Estimated by a model fitted to DFT

estimated r2SCAN+rVV10 gives Pnma SrRuO$_{3}$(100)/Cmcm LaRh(010) a work of separation of 2.94 J/m². estimated r2SCAN+rVV10 predicts that P2$_{1}$/c Pd$_{7}$Se$_{2}$(10$\bar{1}$)/I4/mcm Cr$_{5}$B$_{3}$(101) has a work of separation of 4.01 J/m².